Estimates, from a fitted model

For each compound: ML-estimated Debye temperature θ_D [kelvin]; ML-estimated bulk modulus K [gigapascals]; ML-estimated volume per atom [Å³ per atom]; ML-estimated formation enthalpy [eV/atom]; ML-estimated thermal conductivity [W/(m K)]
TbCsSb₂, 149, 26.8, 37.3, -0.88, 2.74
NdCdNi₄, 307, 127, 14.96, -0.31, 22.7
CaCu₂As₁.₉Sb₀.₁, 262, 72, 17.98, -0.57, 13.0
K2V3As3, 245, 42.9, 21.9, -0.55, 5.4
Ho₂OsO₄Ge₂, 327, 151, 14.24, -2.38, 5.1
Sr₀.₄₂Ba₁.₅₈CoO₂Cu₂S₂, 263, 73, 17.20, -1.61, 1.43
Pr₀.₇₈₄Sm₀.₁₉₆Sb₀.₈₁Te₁.₂₁, 214, 60, 29.9, -1.31, 7.7
NaAs₂, 223, 25.6, 25.2, -0.32, 1.32
ZrAg₂F, 257, 110, 15.99, -1.14, 20.6
Bi2Te2.7S0.3, 163, 36.7, 33.0, -0.17, 1.04
Mo₃CsS₆, 248, 43.4, 22.2, -0.99, 2.91
Mn2Ru2O7, 514, 204, 10.32, -1.51, 5.6
Sr₃Co(CO)₃, 320, 69, 16.49, -1.67, 2.34
niobium diphosphide, 601, 181, 15.59, -0.77, 17.0
CaVMoCl, 290, 66, 19.84, -0.76, 3.74
CePdSi, 242, 91, 20.9, -0.96, 2.87
La₀.₇₅Ce₀.₂₅Os₄P₁₂ (#204), 495, 184, 15.59, -0.67, 7.7
Cs₂MgGeSe₄, 145, 17.2, 34.3, -1.17, 0.65
Pt₁₃Pb₉, 190, 128, 19.78, -0.27, 10.5
copper strontium tin selenide, 218, 42.8, 25.1, -0.82, 0.86
La₅AgSi₃, 218, 55, 27.5, -0.65, 1.08
CoGe₂Se₄, 199, 35.0, 22.2, -0.36, 2.70
La₄Mn₂Co₄Ge₇, 325, 98, 18.64, -0.63, 5.7
GaS₀.₁N₀.₉, 577, 177, 12.15, -0.74, 27.3
Ni₅S₈, 400, 94, 15.26, -0.43, 6.9
ScSi₂P (#229), 541, 102, 17.48, -0.70, 26.5
GaCo₂P₂O₁₀, 496, 81, 11.67, -1.99, 3.81
ordered NdSe₁.₇₅S₀.₂₅, 256, 75, 24.2, -1.85, 1.17
Mg2SnGeSb4, 226, 47.2, 31.9, -0.18, 3.69
GdIrGe, 275, 138, 18.88, -0.95, 4.79
Al₁₂Pd, 452, 85, 16.70, -0.20, 66
Na₀.₈Ca₂.₂CdSb₂, 240, 38.8, 28.5, -0.84, 1.29